Machine-learning estimates, not calculations

ML-hybrid DFT (HSE06) predicts that chlorine substituting for carbon adjacent to lanthanum substituting for carbon in 4H-SiC has a binding energy Eb ((Cl_C-La_C)²⁻ formed from Cl_C⁻ + La_C⁻, positive if bound) of 0.45 eV.
ML-predicted hybrid DFT (HSE06) gives arsenic substituting for aluminum adjacent to phosphorus substituting for oxygen in theta-Al₂O₃ a binding energy Eb ((As_Al-P_O)²⁺ formed from As_Al²⁺ + P_O⁰, positive if bound) of 1.41 eV.